* 2L-Y2GeI2 (SG 166): ML-r²SCAN+rVV10 (remark: this method failed a lab check) interfacial work of separation 0.22 J/m2
* 2L-ZrBr: ML-r²SCAN+rVV10 (remark: this method failed a lab check) interfacial work of separation 0.28 J/m2
* 2L-WS2 (SG 160): ML-r²SCAN+rVV10 (remark: this method failed a lab check) interfacial work of separation 0.34 J/m2
* bilayer Ca3Cu2O4I2: ML-r²SCAN+rVV10 (remark: this method failed a lab check) interfacial work of separation 0.28 J/m2
* 2L-Ag2MoS4: ML-r²SCAN+rVV10 (remark: this method failed a lab check) interfacial work of separation 0.24 J/m2
* bilayer Nb2Te: ML-r²SCAN+rVV10 (remark: this method failed a lab check) interfacial work of separation 0.52 J/m2
* 2L-HfNCl: ML-r²SCAN+rVV10 (remark: this method failed a lab check) interfacial work of separation 0.25 J/m2
* 2L-Nb2Te3: ML-r²SCAN+rVV10 (remark: this method failed a lab check) interfacial work of separation 0.37 J/m2
* 2L-MoCu2Te4: ML-r²SCAN+rVV10 (remark: this method failed a lab check) interfacial work of separation 0.34 J/m2
* 2L-NaNbCl6: ML-r²SCAN+rVV10 (remark: this method failed a lab check) interfacial work of separation 0.22 J/m2
* 2L-CrCo2Se4: ML-r²SCAN+rVV10 (remark: this method failed a lab check) interfacial work of separation 0.42 J/m2
* 2L-BiSe2O5(OH): ML-r²SCAN+rVV10 (remark: this method failed a lab check) interfacial work of separation 0.30 J/m2
* 2L-LaSe3: ML-r²SCAN+rVV10 (remark: this method failed a lab check) interfacial work of separation 0.34 J/m2
* 2L-NbRhTe4: ML-r²SCAN+rVV10 (remark: this method failed a lab check) interfacial work of separation 0.37 J/m2
* 2L-CdAl2S4: ML-r²SCAN+rVV10 (remark: this method failed a lab check) interfacial work of separation 0.31 J/m2
* 2L-ReAg2I6: ML-r²SCAN+rVV10 (remark: this method failed a lab check) interfacial work of separation 0.24 J/m2